Properties predicted by machine learning (not simulated directly).

compound	space group	theory	modulus of rigidity (G) [GPa]
Pd<sub>2</sub>Ga<sub>2</sub>Sr<sub>2</sub>Ba	P2	ML-r2SCAN meta-GGA	12.0
C<sub>13</sub>H<sub>13</sub>N<sub>3</sub>OS	P2<sub>1</sub>	ML-r²SCAN+rVV10	5.2
Y3Sc2Mg	P4/mmm	ML-r2SCAN meta-GGA	27.2
AgMnPt2	P4/mmm	ML-r2SCAN meta-GGA	65
Zr3Ge9Rh2O24	P3m1	ML-r2SCAN meta-GGA	72
YCaTe<sub>2</sub>	P6<sub>3</sub>/mmc	ML-r²SCAN+rVV10	30.0
Pd<sub>2</sub>CuP	Fm-3m	ML-r2SCAN meta-GGA	24.9
LaHfCoGa2	I-4m2	ML-r2SCAN meta-GGA	40.4
Zn<sub>3</sub>Si<sub>7</sub>Ag<sub>8</sub>GeS<sub>16</sub>	P1	ML-r²SCAN+rVV10	20.2
Rh<sub>5</sub>CoSe<sub>8</sub>	P2/m	ML-r²SCAN+D4	51
TbInSiO5	P212121	ML-r2SCAN meta-GGA	62
Ir<sub>9</sub>NiTi<sub>2</sub>	P4/mmm	ML-r2SCAN meta-GGA	172
Cr<sub>2</sub>Ir<sub>3</sub>Nd	P6/mmm	ML-r2SCAN meta-GGA	94
AuIr<sub>2</sub>La<sub>4</sub>	Pnma	ML-r2SCAN meta-GGA	17.1
CoZrSi	P6<sub>3</sub>/mmc	ML-r2SCAN meta-GGA	80
Cs4Zn2SnSiSe8	Cc	ML-r²SCAN+rVV10	9.6